Rough figures, taken from calculations and perturbed at random.

We consider Sb on Si's site next to Se on Si's site in diamond cubic Si (Fd-3m), for which the approximate DFT-HSE06 Eb (energy released on pairing) for neutral defects is about 0.6 eV.
For the Eb (energy released on pairing) for neutral defects for the N interstitial next to the N interstitial in 4H-SiC (remark: N_i can rearrange into a lower defect), the approximate DFT-HSE06 value is 1.92 eV.
The Eb (energy released on pairing) for neutral defects that approximate DFT-HSE06 assigns to a C substitutional on Ga next to a C substitutional on N in wurtzite GaN (P6₃mc, hexagonal) is 3.82 eV.
The Eb (energy released on pairing) for neutral defects that approximate DFT-HSE06 assigns to B on Si's site next to Se on Si's site in diamond cubic Si (Fd-3m) is 1.3 eV.
